Estimated by a model fitted to DFT

4H-SiC, Mn atom occupying a C site paired with N on the C site by ML-estimated HSE06 -> neutral complex dissociation energy 1.84 eV
hexagonal GaN, As in place of one Ga atom paired with Si in place of one Ga atom by estimated HSE06 -> binding energy of the +1 complex 0.24 eV
diamond, vacancy-assisted Mo on C sites (with V_C) [-2] by ML-r2SCAN -> migration enthalpy 7.67 eV
tetragonal rutile SnO2, calcium substituting for tin paired with nitrogen at an oxygen site by estimated HSE06 (remark: shallow levels aren't counted) -> +3/+2 thermodynamic level (from VBM) 1.19 eV
zinc-blende GaAs, Ti_Ga substitutional defect immediately neighbouring a single Sc atom replacing Ga by ML-predicted HSE06 -> binding energy with pair and constituents neutral 0.04 eV
bixbyite Sc2O3, nearest-neighbor pair of a Zr atom occupying a Sc site and Sb on the Sc site by estimated HSE06 (remark: shallow levels aren't counted) -> +1/-1 level relative to the VBM 4.75 eV
diamond cubic Si [Fd-3m], Ag-on-Si substitution directly beside one N atom in an interstitial position by estimated HSE06 -> binding energy of the complex formed via Ag_Si(0) + N_i(+1) → Ag_Si–N_i(+1) 1.16 eV
β-Si3N4, Mn at an interstitial site paired with interstitial O at nearest-neighbour distance by surrogate HSE06 (remark: shallow levels aren't counted) -> (0/-1) level measured from the valence band maximum 2.93 eV
2H-WSe2 [P63/mmc], substitutional P on the W site as a nearest neighbour of Sn at a site normally held by W by ML-predicted HSE06 -> binding energy in the neutral charge state 0.43 eV
α-quartz GeO2 [P3121], H_i defect directly beside the S-on-O substitution by ML-HSE06 (remark: shallow levels aren't counted) -> ε(+1/-1) above the valence band maximum 4.6 eV
HfO2, Y_Hf–V_Hf pair in the -5 charge state, polar orthorhombic by ML-predicted r2SCAN -> long-range migration barrier 2.88 eV
zinc-blende AlAs [F-43m], As vacancy directly beside Na on the Al sublattice by ML-estimated HSE06 -> binding energy (positive if they attract) (between neutral defects) 2.94 eV